Surrogate-model predictions

| formula | functional | remark | work of separation [J/m²] |
|---|---|---|---|
| interface between Cu(001) and Si-ended RuSi(111) | surrogate r2SCAN+rVV10 | this method has passed no lab check, and failed one on pairs that react | 3.25 |